Estimated by a model fitted to DFT

Crystal	Functional	Ideal work of separation [J/m2]
P-3m1 CaI2(0001) grown on P6_3mc ZnS(0001)B	surrogate r2SCAN+rVV10	0.21
I4/mcm Ta5Ge3(110) on Fm-3m Ag(110)	surrogate r2SCAN+rVV10	2.54
P2_13 ZrOS(110) grown on F-43m GaN(110)	surrogate r2SCAN+rVV10	1.33
Fm-3m Ag(100) grown on P3_121 IrGe4(10-10)	surrogate r2SCAN+rVV10	1.67
Fm-3m PtIn2(111) grown on P4/mbm V3B2(110)	surrogate r2SCAN+rVV10	2.97
R-3m NaTlO2(10-14) grown on I4/mmm Sr2ZnN2(001)	surrogate r2SCAN+rVV10	0.88
Im-3m Nb(110) grown on P6_3mc MoN(10-10)	surrogate r2SCAN+rVV10	4.8
Pmmn Cu3Sn(021) on Cmcm YSi(010)	surrogate r2SCAN+rVV10	2.36